Estimates for ideal, clean interfaces

film of Mo (111) on Zr2Ni (110) / ML-predicted r2SCAN+rVV10 / work of separation (WoS): 4.12 J m⁻²
film of Sr2Nb5O9 (001) on Fe2B (101) / ML-predicted r2SCAN+rVV10 / work of separation (WoS): 2.13 J m⁻²
film of Li (100) on Nb2B3 (010) / ML-predicted r2SCAN+rVV10 / work of separation (WoS): 2.06 J m⁻²
film of AgLaOS (001) on CsICl2 (12-32) / ML-predicted r2SCAN+rVV10 / work of separation (WoS): 0.79 J m⁻²